Within ML-r2SCAN, Zn2NbY3 (No. 123) is found to have a reflectance at the local minimum of the reflection spectrum of 46.1 %.
Ga8Ag2Al (No. 12) was studied in ML-r2SCAN, where its reflectance at the local minimum of the reflection spectrum equals 72.0 %.
Ga2InMg5 (No. 44) was studied in ML-r2SCAN, where its reflectance at the local minimum of the reflection spectrum equals 77.1 %.
AlIn4Ag3Ba2 (No. 115) was studied in ML-r2SCAN, where its reflectance at the local minimum of the reflection spectrum equals 45.3 %.
Within ML-r2SCAN, CaThHf (No. 107) is found to have a reflectance at the local minimum of the reflection spectrum of 56.3 %.
Within ML-r2SCAN, Rh6ZrSc5 (No. 65) is found to have a reflectance at the local minimum of the reflection spectrum of 29.7 %.
Au3SnAc2 (Cmcm) was studied in ML-r²SCAN+rVV10, where its reflectance at the local minimum of the reflection spectrum equals 43.4 %.
Within ML-r²SCAN+rVV10, Ru4PtY5 (No. 139) is found to have a reflectance at the local minimum of the reflection spectrum of 35.9 %.
La3CSe2 (No. 164) was studied in ML-r2SCAN, where its reflectance at the local minimum of the reflection spectrum equals 20.7 %.
In8PtLa2 (No. 123) was studied in ML-r2SCAN, where its reflectance at the local minimum of the reflection spectrum equals 61.8 %.
Within ML-r2SCAN, Ba2AgIrSn4 (Amm2) is found to have a reflectance at the local minimum of the reflection spectrum of 39.1 %.
Within ML-r2SCAN, Ni6InMn5Sc2Hf (No. 146) is found to have a reflectance at the local minimum of the reflection spectrum of 46.6 %.
AlMoW (No. 70) was studied in ML-r2SCAN, where its reflectance at the local minimum of the reflection spectrum equals 50.0 %.
Within ML-r2SCAN, Co2MgZr (No. 123) is found to have a reflectance at the local minimum of the reflection spectrum of 47.8 %.
Cu2ScLaAs4 (No. 99) was studied in ML-r2SCAN, where its reflectance at the local minimum of the reflection spectrum equals 43.8 %.
Pt2MgHf2Ca (No. 164) was studied in ML-r2SCAN, where its reflectance at the local minimum of the reflection spectrum equals 36.4 %.
Pu2B3H (P-6m2) was studied in ML-r2SCAN, where its reflectance at the local minimum of the reflection spectrum equals 42.6 %.
PdFeH3 (No. 221) was studied in ML-r2SCAN, where its reflectance at the local minimum of the reflection spectrum equals 40.6 %.
Within ML-r²SCAN+rVV10, La5SbS4 (I4/mmm) is found to have a reflectance at the local minimum of the reflection spectrum of 17.3 %.
Within ML-r²SCAN+U, VZnSr2O6 (No. 225) is found to have a reflectance at the local minimum of the reflection spectrum of 4.1 %.
tau-AlNi20B14 was studied in ML-r2SCAN, where its reflectance at the local minimum of the reflection spectrum equals 39.5 %.
In3Nd9N2 (No. 164) was studied in ML-r2SCAN, where its reflectance at the local minimum of the reflection spectrum equals 45.8 %.
TiMnN2 (No. 13) was studied in ML-r2SCAN, where its reflectance at the local minimum of the reflection spectrum equals 31.1 %.
Ga4FeCa5 (No. 123) was studied in ML-r2SCAN, where its reflectance at the local minimum of the reflection spectrum equals 48.3 %.